Learned estimates of DFT results for materials that may not exist.

Calculations on Mo₄SO₇ [C2, no. 5] (temperature: 300) with ML-r2SCAN+rVV10 yield a κL (avg., isotopically pure, 300 K, r2SCAN-BTE) of 15.5 W/(m K).
With ML-r2SCAN+rVV10, we obtain for Hg₄ZnIn₂Te₈ [I4̄m2, no. 119] a κL (avg., isotopically pure, 300 K, r2SCAN-BTE) of 0.67 W/(m K).
With ML-r2SCAN+rVV10, we obtain for Na₂Be₈S₉ [Pc, no. 7] (temp. 300 K) an isotope-pure lattice thermal conductivity (LTC) of 3.9 W/(m K).
Calculations on CoNbTi₄O₁₂ [Cmmm, no. 65] (temp. 300 K) with ML-r2SCAN+U yield an isotope-pure lattice thermal conductivity (LTC) of 5.9 W/(m K).
Calculations on K₂Be(C₂O₄)₂ (potassium beryllium oxalate) [Pnma, no. 62] (temp. 300 K) with ML-r2SCAN yield an isotope-pure lattice thermal conductivity (LTC) of 0.95 W/(m K).
Calculations on CsLaZnTe₃ [Cmcm, no. 63] (temp. 300 K) with ML-r2SCAN+rVV10 yield an isotope-pure lattice thermal conductivity (LTC) of 0.84 W/(m K).
Calculations on MnPd₃O₈ [R3̄m, no. 166] with ML-r2SCAN yield a κL (avg., isotopically pure, 300 K, r2SCAN-BTE) of 73 W/(m K).
With ML-r2SCAN+rVV10, we obtain for ordered MgTe₀.₅S₀.₅ [R3̄m, no. 166] (temperature: 300) a κL (avg., isotopically pure, 300 K, r2SCAN-BTE) of 3.06 W/(m K).
With ML-r2SCAN+rVV10, we obtain for KPS₂ [C2/c, no. 15] (temp. 300 K) an isotope-pure lattice thermal conductivity (LTC) of 0.92 W/(m K).
With ML-r2SCAN, we obtain for InSc3O6 [P-1] (at 300 K) an isotope-pure lattice thermal conductivity (LTC) of 9.0 W/(m K).
With ML-r2SCAN, we obtain for Ca₃InN₃ [P2₁/c, no. 14] a κL (avg., isotopically pure, 300 K, r2SCAN-BTE) of 2.54 W/(m K).
Calculations on ordered Cs₀.₅K₀.₅EuSnS₄ [P1̄, no. 2] (temp. 300 K) with ML-r2SCAN yield an isotope-pure lattice thermal conductivity (LTC) of 0.65 W/(m K).